formula & symmetry & theory & predicted band gap Eg [eV] \\
\hline
nickel platinum oxide NiPt3O6 & No. 65 & ML-r2SCAN+U & 0.45 \\